Estimates for ideal, clean interfaces

{"formula": "silver(110) on a Zr5Te6(10-11) substrate", "xc": "estimated r²SCAN+rVV10", "ideal work of separation (W_sep) [J m-2]": 1.14}
{"formula": "molybdenum phosphide (10-10) on a magnesium metagermanate (110) substrate", "xc": "estimated r²SCAN+rVV10", "remark": "this method failed a lab check: work of separation", "ideal work of separation (W_sep) [J m-2]": 0.6}
{"formula": "Pbam Ti9Se2(100) on P63mc CdSe(11-20)", "xc": "estimated r²SCAN+rVV10", "remark": "this method failed a lab check: work of separation", "ideal work of separation (W_sep) [J m-2]": 2.4}
{"formula": "Cu3Au(111) on a strontium manganite (111) substrate", "xc": "estimated r²SCAN+rVV10", "remark": "this method failed a lab check: work of separation", "ideal work of separation (W_sep) [J m-2]": 1.81}
{"formula": "potassium hexachlorostannate (100) on a sodium fluoride (100) substrate", "xc": "estimated r²SCAN+rVV10", "ideal work of separation (W_sep) [J m-2]": 0.19}
{"formula": "titanium aluminide (101) on a molybdenum mononitride (10-11) substrate", "xc": "estimated r²SCAN+rVV10", "ideal work of separation (W_sep) [J m-2]": 3.93}
{"formula": "P21/c LaTaO4(100) on P2/c YTaO4(001)", "xc": "estimated r²SCAN+rVV10", "ideal work of separation (W_sep) [J m-2]": 1.04}
{"formula": "AgMg(110) on Sr-ended SrSnO3(010) (orthorhombic perovskite structure)", "xc": "estimated r²SCAN+rVV10", "remark": "this method failed a lab check: a work of adhesion's change between two substrates", "separation work [J m-2]": 1.04}
{"formula": "molybdenum monoboride (001) on a tantalum monoboride (001) substrate", "xc": "estimated r²SCAN+rVV10", "ideal work of separation (W_sep) [J m-2]": 4.94}
{"formula": "ScPt3(110) on a Ru2B3(10-11) substrate", "xc": "estimated r²SCAN+rVV10", "ideal work of separation (W_sep) [J m-2]": 4.25}
{"formula": "KHgF3(100) on an AgScO2(0001) substrate", "xc": "estimated r²SCAN+rVV10", "ideal work of separation (W_sep) [J m-2]": 1.22}
{"formula": "TaRuSb(110) on a gallium(III) selenide (010) substrate", "xc": "estimated r²SCAN+rVV10", "ideal work of separation (W_sep) [J m-2]": 1.68}
{"formula": "sodium phosphide (10-10) on a ScAlN2(100) [wurtzite (11-20)] substrate", "xc": "estimated r²SCAN+rVV10", "ideal work of separation (W_sep) [J m-2]": 0.78}
{"formula": "Pt2Si3(0001) on a zirconium diselenide (0001) substrate", "xc": "estimated r²SCAN+rVV10", "remark": "this method failed a lab check: work of separation", "ideal work of separation (W_sep) [J m-2]": 1.29}
{"formula": "BaNbO3(110) on a Pd3Sn(111) substrate", "xc": "estimated r²SCAN+rVV10", "ideal work of separation (W_sep) [J m-2]": 1.21}
{"formula": "HgIn(10-14) on an argon(100) substrate", "xc": "estimated r²SCAN+rVV10", "remark": "this method failed a lab check: work of separation", "ideal work of separation (W_sep) [J m-2]": 0.15}
{"formula": "yttrium diboride (11-20) on an Y2BiO2(001) substrate", "xc": "estimated r²SCAN+rVV10", "ideal work of separation (W_sep) [J m-2]": 2.29}
{"formula": "molybdenum monocarbide (11-20) on an Ir2Si(010) substrate", "xc": "estimated r²SCAN+rVV10", "ideal work of separation (W_sep) [J m-2]": 4.21}
{"formula": "platinum manganese (110) on a platinum monogermanide (001) substrate", "xc": "estimated r²SCAN+rVV10", "ideal work of separation (W_sep) [J m-2]": 2.77}
{"formula": "YB-ended yttrium diboride (11−21) covered by Pt3Sn(111)", "xc": "estimated r²SCAN+rVV10", "remark": "this method has passed no lab check, and failed one on pairs that react", "separation work [J m-2]": 3.27}
{"formula": "Ir3Ge7(100) on a neodymium antimonide (100) substrate", "xc": "estimated r²SCAN+rVV10", "ideal work of separation (W_sep) [J m-2]": 1.5}
{"formula": "BiAlO3(11-20) on a hafnium triselenide (001) substrate", "xc": "estimated r²SCAN+rVV10", "ideal work of separation (W_sep) [J m-2]": 0.34}
{"formula": "tantalum diarsenide (20-1) on an AlGaAs2(100) [zincblende (110)] substrate", "xc": "estimated r²SCAN+rVV10", "remark": "this method failed a lab check: work of separation", "ideal work of separation (W_sep) [J m-2]": 1.06}
{"formula": "P4/nmm LaCuOSe(102) on Fm-3m NaBr(100)", "xc": "estimated r²SCAN+rVV10", "ideal work of separation (W_sep) [J m-2]": 0.61}